BaYMgSr in F-43m by ML-r2SCAN => plasma frequency 2.4 eV
rhombohedral ordered ZnTe₀.₅S₀.₅ in R3m, rhombohedral by ML-r2SCAN+rVV10 => energy of formation -0.7 eV/atom
CuAs3 in I-42d by ML-r2SCAN+rVV10 => shear modulus 33 GPa
amorphous In46Cu31Sn23 oxide by ML-r2SCAN+rVV10 (remark: a learned potential made the glass) => Young's modulus 106 GPa
amorphous aluminum germanium scandium oxide (Ge/(Al+Ge+Sc) = 0.36, Sc/(Al+Ge+Sc) = 0.19) by ML-r2SCAN+rVV10 (remark: a learned potential made the glass) => formation energy -2.7 eV/atom
LuCl2F in C2/c by ML-r2SCAN => electronic permittivity 3.0
YAg on Si(001), with segregated In by ML-r2SCAN => interface energy -0.3 J/m²
Y2Mg4TaNbO12 in P-1 by ML-r2SCAN (remark: without LO-TO splitting) => top optical phonon 808 cm-1
Al0.5Ga0.5As0.5Sb0.5/InP on Si(001) by ML-HSE06 with spin–orbit coupling (remark: this method failed a lab check) => electron barrier from the first layer into the second -0.3 eV
monoclinic W₂OF₈ in P2/c, monoclinic by ML-r2SCAN+U+rVV10 => mean electron mass 8 m_e
ZnSe₁₋ₓTeₓ (x = 0.0625)/GaAs₁₋ₓSbₓ (x = 0.125) heterojunction on Ge(110) by ML-HSE06 with spin–orbit coupling (remark: this method failed a lab check) => hole barrier from the first layer into the second -1.0 eV
a-Te₀.₅₂Sb₀.₂₈Se₀.₁₁As₀.₀₉ by ML-r2SCAN with HSE06's shift (remark: a learned potential made the glass; this method failed a lab check) => predicted Tauc gap 0.7 eV
TiN(001)/LiGaO₂(100) (β-NaFeO2 structure) interface by ML-r2SCAN+rVV10 with HSE06 band edges => electron barrier 1.1 eV
ZnₓCd₁₋ₓSe (x = 0.25)/CdₓMg₁₋ₓTe (x = 0.125) heterojunction on InP(001) by ML-HSE06 with spin–orbit coupling (remark: this method failed a lab check) => hole barrier from the first layer into the second -0.5 eV
orthorhombic BeThN in Cmcm, orthorhombic, neutral V_N, nitrogen chemical potential at its upper limit by ML-r2SCAN => defect formation energy 4.1 eV
amorphous B51Si43Cu6 oxide by ML-r2SCAN with HSE06's shift (remark: a learned potential made the glass; this method failed a lab check) => predicted Tauc gap 6.4 eV